Machine-learning estimates, not calculations

compound	space group	system	method	remark	+1/-2 charge-state transition energy above the VBM [eV]
monoclinic HfO2	P21/c	nearest-neighbour pair of the Sc_Hf substitutional defect and the N-on-O substitution	ML-HSE06	shallow levels aren't counted	2.12